Estimates, from a fitted model

# ML-estimated E_g [electronvolts]; ML-estimated formation enthalpy [eV/atom]
Bi2InGaP4, 0.50 -0.14
ZnBaTeF, 2.19 -2.24
YKSe2 (R-3m), 3.28 -2.02
Cu2Se2F2O5 (P-4), 2.76 -1.13
Se2Sb3NO11, 3.72 -1.17
Ge0.8P0.2, 0.63 -0.01
K2Te0.95Se0.05, 2.00 -1.23
CsAsO2, 4.01 -1.69
Si0.9Ge0.1O2, 7.74 -3.02
Rb3B7H4O14, 6.63 -2.30
EuP2Si4Ir4, 0.67 -0.83
MnHg2O3, 1.85 -1.09
Tm0.9Lu0.1BO3, 6.87 -3.43
Hg3LaNa9P6, 1.04 -0.55
Ag2GaAlTe4, 1.69 -0.38
HgGdCuSe3 (Cmcm), 1.45 -1.02
ordered SrS0.5Se0.5, 3.95 -2.41
AlAg5Se4 (P21/m), 1.25 -0.36
MnI1.9Br0.1, 4.09 -0.81
Sr0.96Ba0.04MoO4 (I41/a), 4.49 -2.69
HHgF, 3.48 -0.89
ZrS1.04Se0.96, 1.40 -1.65
K2ZnSn2Te6, 1.06 -0.58
LiNdGe2O6, 5.06 -2.56